Learned estimates of DFT results for real and hypothetical materials (not calculations):

Compound	Symmetry	System	Functional	Result
RbSc$_{2}$ThSb$_{2}$Te$_{2}$	No. 166	-	ML-r2SCAN+rVV10	bulk modulus 49.5 GPa
Ru3Si	Cmcm	(112) surface	ML-RPBE	DFT-RPBE CO adsorption energy -1.82 eV
Rh$_{3}$SC$_{2}$ (0001) surface	No. 194	-	an ML model of the study of adsorption in HSE06+D4 (starting from r2SCAN's structures)	energy change on hydrogen adsorption using the HSE06 hybrid functional with Grimme's D4 dispersion -0.68 eV
AlSb(110)/Ge(100) interface, lattice match 4	-	-	ML-r2SCAN+rVV10 with HSE06 band edges	valence band offset ΔE$_{v}$ (positive if lower in the substrate) -0.67 eV